- Ru2P on c-BN(001): ML-DFT-r2SCAN specific interfacial energy 4.34 J/m2
- Au2Pb on top of Si (100), with interfacial O: ML-DFT-r2SCAN specific interfacial energy -0.30 J/m2
- YZn on top of Si (100), with interfacial P: ML-DFT-r2SCAN specific interfacial energy -0.52 J/m2
- BaSi6 on top of AlN (0001): ML-DFT-r2SCAN specific interfacial energy 1.23 J/m2
- Zr2Ga on top of InAlAs2 (001): ML-DFT-r2SCAN specific interfacial energy -0.25 J/m2
- PdGa on top of AlGaAs2 (001): ML-DFT-r2SCAN specific interfacial energy 1.03 J/m2
- Zn on top of InGaAs2 (110): ML-DFT-r2SCAN specific interfacial energy 0.58 J/m2
- Zr6FeAl2 on top of β-Ga2O3 (001): ML-DFT-r2SCAN specific interfacial energy -3.16 J/m2
- LaPt5 on top of ZnTe (110): ML-DFT-r2SCAN specific interfacial energy 0.42 J/m2
- RhSn2 on top of BAs (001): ML-DFT-r2SCAN specific interfacial energy 0.80 J/m2
- CrP2 on top of Ge (111): ML-DFT-r2SCAN specific interfacial energy 1.26 J/m2
- V5Si3 on top of AlGaN2 (10-10): ML-DFT-r2SCAN specific interfacial energy 2.30 J/m2